{"formula": "LaSc0.25Al0.75O3/LaAlO3, pseudomorphic on KNbO3(001)", "xc": "an ML model of a dielectric-dependent hybrid with spin–orbit coupling", "remark": "this method failed a lab check", "CBO (LaAlO3 − LaAl0.75Sc0.25O3) [eV]": -0.57}
{"formula": "YZn on an InAlP2 (110) substrate", "xc": "ML-r2SCAN with HSE06 band edges", "remark": "this method failed a lab check", "n-type Schottky barrier [eV]": 0.85}
{"formula": "MoP (10-10)/Mn3Ga (001) interface", "xc": "ML-r2SCAN+rVV10", "remark": "this method failed a lab check", "W_sep [J m-2]": 4.12}
{"formula": "cubic Ca2CuGa", "sg": "#220", "xc": "ML-DFT-LDA", "bulk modulus [GPa]": 43.0}